Calculated results with some random noise added

4H-CSi, (C_Si + N_C) complex by approximate HSE06 => association energy for Fermi level at the conduction band minimum (> 0 is attractive) 1.61 eV
α-quartz O2Si, (Al_Si + H_i) complex by approximate HSE06 => charge-state transition level (+/0) referenced to the VBM 0.53 eV
wurtzite GaN in P63mc, O on N's site next to interstitial F by approximate HSE06 (remark: O_N–F_i(+2) can rearrange into a lower defect; F_i can rearrange into a lower defect) => association energy for O_N[+] + F_i[+] -> (O_N-F_i)[2+] (> 0 is attractive) -0.43 eV
monoclinic HfO2, (Ta_Hf + N_i) complex by approximate HSE06 (remark: Ta_Hf–N_i can rearrange into a lower defect; N_i can rearrange into a lower defect) => association energy for Ta_Hf[+] + N_i[2+] -> (Ta_Hf-N_i)[3+] (> 0 is attractive) -0.35 eV